Approximate values from a learned model for real and hypothetical materials (not calculations):

formula	space group	functional	remark	result
Cs6W2O9	I4/m, tetragonal	ML-r²SCAN	-	formation enthalpy -2.2 eV per atom
stack of two AgInCl4O12 monolayers	-	ML-r²SCAN+rVV10	this method failed a lab check	W_sep 0.36 J/m2
RbCuScSe3	P2_1/m, monoclinic	ML-r²SCAN+rVV10	-	formation enthalpy -1.3 eV per atom
CsZrAgP2S6	P2_1/m, monoclinic	ML-HSE06	-	estimated bandgap 2.2 eV